Hf5NbMo4 [#123] | ML-r2SCAN | interband ε2 (1.5 eV): 16
MnTi4Al5 [P4/mmm] | ML-r2SCAN | largest spin moment within a sphere: 3.3 μB